compound & symmetry & functional & remark & highest zone-center phonon frequency [cm⁻¹] \\
\hline
orthorhombic BaZnF$_4$ (barium zinc fluoride) & Cmc2$_1$, orthorhombic & ML-r2SCAN & without LO-TO splitting & 481 \\
tetragonal CaAuEr$_2$Te$_4$ & I$\bar{4}$, tetragonal & ML-r²SCAN+rVV10 & without LO-TO splitting & 169 \\
cubic VN (vanadium nitride) & Fm$\bar{3}$m, cubic & ML-r2SCAN & without LO-TO splitting & 430 \\
hexagonal BiNb$_7$O$_{19}$ & P$\bar{6}$c2, hexagonal & ML-r2SCAN & without LO-TO splitting & 934 \\